The numbers that follow are not calculations or measurements: all are machine-learned estimates of what the specified method would give. Some random noise has been added.

For a system consisting of the first-neighbour pair formed by one Pd atom in an interstitial position and Sn at a site normally held by Ge in germanium, the surrogate HSE06 neutral-pair binding energy (positive when the pair is more stable than its separate neutral parts) is -0.06 eV.
Question: For the nearest-neighbour configuration of a single Ca atom replacing Ti and Fe at an interstitial site in anatase TiO2, what is the neutral binding energy (referenced to the two isolated neutral defects, positive if pairing is favoured) in surrogate HSE06? Answer: 4.3 eV.
The short answer is that the surrogate r2SCAN interface segregation energy (referenced to the dopant inside the semiconductor, negative if the best interface site attracts it) for the amorphous Y0.6B0.4O1.5/Si(001) heterointerface hosting a substitutional In atom (remark: an idealized interface; a learned potential made the glass) is about -0.17 eV.
Entry for an extra Pd atom between lattice sites at the Si(110) face beneath a layer of Zr3Cu4Si2 (remark: an idealized interface): surrogate r2SCAN segregation energy (dopant energy at the best interface site minus that inside the semiconductor) = about -2.22 eV.
Next is an overlayer of In(101) on Ta2C(0001) (anti-CdI2 structure) with 1.2e15 Zr atoms per square centimetre at the buried interface (remark: this method has passed no lab check, and failed one on pairs that react), where surrogate r2SCAN+rVV10 puts the relaxed work of separation (impurity left on the energetically preferred surface) at 2.72 J/m2.
Method: surrogate r2SCAN; property: segregation energy (energy change on moving the dopant from inside the semiconductor to its most stable interface site); structure: an interstitial N atom at the interface that Si(001) forms with Au3Cu (remark: an idealized interface); value: -0.92 eV.
In the surrogate r2SCAN description of the Bi(0001)/anti-anatase-type Mo2N(100) boundary decorated with 2.14 ML of C (remark: not checked against measurements), the work of adhesion (energy per area to part the interface into relaxed surfaces, leaving the impurity where the energy is lower) is 0.1 J/m2.
Result for a single Cd atom replacing Ge and the Si vacancy side by side in SiGe (remark: all defects neutral), surrogate HSE06 level, pairwise binding energy: 2.1 eV.
